Output of a DFT surrogate for materials that may not exist:

crystal & symmetry & case & theory & diffusion barrier [eV] \\
\hline
Co2C (dicobalt carbide) & I4/mcm & migration of the Co vacancy, path: the easiest & ML-r²SCAN on a learned potential's paths & 1.52 \\
GdGe2O7Sc & C2 & migration of the O vacancy, ion charge: -2, path: the easiest & ML-HSE06 on a learned potential's paths & 0.56 \\
BiGaGe10O24 & Cmm2 & interstitial Ga (Ga(i)) diffusion, ion charge: 1, path: the easiest & ML-HSE06 on a learned potential's paths & 1.15 \\
Be2Se3Zn & Cc & interstitial Se (Se(i)) diffusion, path: the easiest & ML-HSE06 on a learned potential's paths & 0.27 \\
K2HfZrTe4 & R-3m & K migration by the vacancy mechanism, path: the easiest & ML-r²SCAN on a learned potential's paths & 0.60 \\
CaPdSiTi & P4/nmm & interstitial Ca (Ca(i)) diffusion, path: the easiest & ML-r²SCAN on a learned potential's paths & 0.31 \\
CaNiO2 & Cmcm & migration of the Ca vacancy, ion charge: 2, path: the easiest & ML-r²SCAN+U on a learned potential's paths & 1.15 \\
Ho2Co2Al & Immm & Ho migration by the vacancy mechanism, path: the easiest & ML-r²SCAN on a learned potential's paths & 0.81 \\
BaMoO4 (barium molybdate) & I4_1/a & interstitial Ba (Ba(i)) diffusion, ion charge: 2, path: the easiest & ML-HSE06 on a learned potential's paths & 0.16 \\
Ca2CuO3 & Immm & Ca migration by the vacancy mechanism, charge: 2, path: the easiest & ML-r²SCAN on a learned potential's paths & 1.18 \\
Cd2OS & I-42d & interstitial Cd (Cd(i)) diffusion, ion charge: 2, path: the easiest & ML-HSE06 on a learned potential's paths & 0.34 \\
LaCoC2 & P41 & La migration by the vacancy mechanism, path: the easiest & ML-r²SCAN on a learned potential's paths & 1.83 \\
B2Ge3MnO11 & P6_3/mmc & interstitial Ge (Ge(i)) diffusion, ion charge: 2, path: the easiest & ML-HSE06 on a learned potential's paths & 1.41 \\
AsBeGaTe & I2_12_12_1 & migration of the Te vacancy, ion charge: 3, path: the easiest & ML-HSE06 on a learned potential's paths & 2.04 \\
AgB2S4O16 & P-1 & B migration by the vacancy mechanism, charge: 2, path: the easiest & ML-r²SCAN on a learned potential's paths & 1.78 \\
Sr3Hf2O7 & Cmcm & Sr migration by the interstitial mechanism, charge: 2, path: the easiest & ML-r²SCAN on a learned potential's paths & 1.28 \\
Bi3AlAs4 & P-43m & Al migration by the interstitial mechanism, charge: 3, path: the easiest & ML-r²SCAN+rVV10 on a learned potential's paths & 0.79 \\
O6Pb2SbYb & C2/m & migration of the Pb vacancy, ion charge: 2, path: the easiest & ML-r²SCAN on a learned potential's paths & 2.06 \\
GeOS2Sr & P2_12_12_1 & migration of the Sr vacancy, ion charge: 2, path: the easiest & ML-HSE06 on a learned potential's paths & 0.90 \\
Nb4FeSi3 & I4/mcm & Si migration by the vacancy mechanism, path: the easiest & ML-r²SCAN on a learned potential's paths & 1.32 \\
B2O4Sn & Ama2 & migration of the Sn vacancy, ion charge: 1, path: the easiest & ML-r²SCAN on a learned potential's paths & 1.75 \\
pyrite copper disulfide & - & migration of the Cu vacancy, path: the easiest & ML-r²SCAN on a learned potential's paths & 1.11 \\
In2S3 (indium sulfide) & R-3m & migration of the S vacancy, ion charge: -2, path: the easiest & ML-HSE06 on a learned potential's paths & 1.10 \\
Sb2O3 & P-3m1 & O migration by the vacancy mechanism, charge: 2, path: the easiest & ML-r²SCAN on a learned potential's paths & 0.59 \\